Machine-learning estimates, not calculations

estimated DFT-HSE06 predicts that substitutional phosphorus on the silicon site paired with chromium at an interstitial site in quartz (silica) (#154) has a binding energy E_b (positive if bound) for (P_Si–Crᵢ)• formed from P_Si• + Crᵢ× of 0.82 eV. ML-DFT-HSE06 gives substitutional sodium on the hafnium site paired with substitutional scandium on the hafnium site in baddeleyite-type hafnium oxide a binding energy E_b (positive if bound) for Fermi level at the host's own trapped hole's level of 0.11 eV. ML-estimated DFT-HSE06 predicts that substitutional lutetium on the germanium site paired with substitutional nitrogen on the oxygen site in α-quartz germanium dioxide (#152) has a binding energy E_b (positive if bound) for (Lu_Ge–N_O)′′ formed from Lu_Ge′ + N_O′ of -1.23 eV. ML-predicted DFT-HSE06 predicts that substitutional phosphorus on the gallium site paired with substitutional strontium on the gallium site in β-gallium oxide has a binding energy E_b (positive if bound) for (P_Ga–Sr_Ga)•• formed from P_Ga•• + Sr_Ga× of 0.66 eV. ML-DFT-HSE06 predicts that substitutional strontium on the zirconium site paired with zirconium on the oxygen site in m-zirconia has a binding energy E_b (positive if bound) for (Sr_Zr–Zr_O)′′′ formed from Sr_Zr′′ + Zr_O′ of 0.28 eV. surrogate DFT-HSE06 gives substitutional tin on the aluminum site paired with interstitial oxygen in α-alumina (#167) a binding energy E_b (positive if bound) for (Sn_Al–Oᵢ)•• formed from Sn_Al• + Oᵢ• of -0.35 eV. ML-predicted DFT-HSE06 predicts that a boron vacancy paired with oxygen at an interstitial site in cubic boron arsenide (#216) has a binding energy E_b (positive if bound) for (V_B–Oᵢ)× formed from V_B× + Oᵢ× of 1.54 eV. estimated DFT-HSE06 gives substitutional gallium on the silicon site paired with substitutional indium on the silicon site in zinc-blende SiGe (#216) (modeled as an ordered alloy) a binding energy E_b (positive if bound) for Fermi energy at mid-gap of -0.32 eV. surrogate DFT-HSE06 gives a substitutional silver dopant paired with a substitutional boron dopant in silicon (Si) a binding energy E_b (positive if bound) for (Ag_Si–B_Si)′ formed from Ag_Si× + B_Si′ of 0.27 eV. ML-predicted DFT-HSE06 predicts that substitutional nitrogen on the oxygen site paired with substitutional yttrium on the hafnium site in HZO (HfZrO₄) (#7) (modeled as an ordered alloy) has a binding energy E_b (positive if bound) for (N_O–Y_Hf)• formed from N_O•• + Y_Hf′ of 0.44 eV. estimated DFT-HSE06 gives a fluorine vacancy paired with oxygen at an interstitial site in cubic calcium fluoride a binding energy E_b (positive if bound) for (V_F–Oᵢ)•• formed from V_F• + Oᵢ• of -0.03 eV. surrogate DFT-HSE06 predicts that substitutional chlorine on the carbon site paired with substitutional phosphorus on the silicon site in 3C-silicon carbide (#216) has a binding energy E_b (positive if bound) for Fermi energy at the valence band edge of -2.1 eV.